Task: estimate the ML-r²SCAN result for glassy W45Mg40N15 (remark: a learned potential made the glass).
Answer: density (d) 9.31 g cm⁻³

Q: What does ML-r2SCAN+rVV10 give for amorphous Sb12Se55Ti33 (remark: a learned potential made the glass)?
A: The density (d) is 4.78 g cm⁻³.

Task: estimate the ML-r2SCAN+rVV10 result for glassy SiO2-HfO2 (39 mol% HfO2, balance SiO2) (remark: a learned potential made the glass).
Answer: density (d) 4.70 g cm⁻³

Q: What does ML-r2SCAN+rVV10 give for amorphous Zn53Mg47 oxide (remark: a learned potential made the glass)?
A: The density (d) is 4.30 g cm⁻³.

Task: estimate the ML-r2SCAN+rVV10 result for glassy GeO2/HfO2-doped In2O3 (9.2 mol% GeO2 and 7.3 mol% HfO2) (remark: a learned potential made the glass).
Answer: density (d) 6.91 g cm⁻³

Task: estimate the ML-r2SCAN+rVV10 result for glassy ZnO-GeO2-WO3 (23 mol% GeO2 and 14 mol% WO3, balance ZnO) (remark: a learned potential made the glass).
Answer: density (d) 5.58 g cm⁻³

Q: What does ML-r2SCAN+rVV10 give for glassy HfO2-Ta2O5-SiO2 (19.8 mol% Ta2O5 and 12 mol% SiO2, balance HfO2) (remark: a learned potential made the glass)?
A: The density (d) is 8.11 g cm⁻³.

Q: What does ML-r2SCAN+rVV10 give for amorphous Si63B37 oxynitride with 34% N (remark: a learned potential made the glass)?
A: The density (d) is 2.29 g cm⁻³.